Surrogate-model predictions

## monoclinic hafnium(IV) oxide, arsenic–scandium defect pair (AsHf–ScHf)
ML-predicted HSE06 hybrid DFT results
E_b (positive if bound) for (As_Hf-Sc_Hf)× formed from As_Hf• + Sc_Hf′: 0.37 eV

## 3C-carborundum (F4̄3m), beryllium–oxygen defect pair (BeSi–OSi)
ML-predicted HSE06 hybrid DFT results
E_b (positive if bound) for p-type limit, E_F = E_v: 1.09 eV